These calculated values have been blurred a little, so none is exact

A Ca-on-Ga substitution paired with a Cd-on-Ga substitution ($\mathrm{Ca_{Ga}}$–$\mathrm{Cd_{Ga}}$) in GaN was studied in approximate hybrid DFT (HSE06), where its transition level below conduction band (-1/-2) equals 1.82 eV.
A Si-on-Zr substitution paired with a native O interstitial ($\mathrm{Si_{Zr}}$–$\mathrm{O_{i}}$) in m-ZrO$_2$ was studied in approximate hybrid DFT (HSE06), where its transition level below conduction band (0/-2) equals 3.32 eV.
Ge on In's site next to interstitial F in bixbyite In2O3 (space group Ia-3) was studied in approximate hybrid DFT (HSE06) (remark: Ge_In–F_i can rearrange into a lower defect), where its transition level below conduction band (+1/0) equals 1.72 eV.